Surrogate-model predictions

estimated hybrid DFT (HSE06) run on 4H-SiC (P63mc), Sc-Li pair (Sc_{Si}–Li_{i}) finished: binding energy E_b (E_F = E_v + E_g/2, energy released on pairing) = 0.99 eV